a-TiSiAlOx (Ti:Si:Al = 86:11:3); ML-r2SCAN (remark: a learned potential made the glass); static dielectric constant: 24.6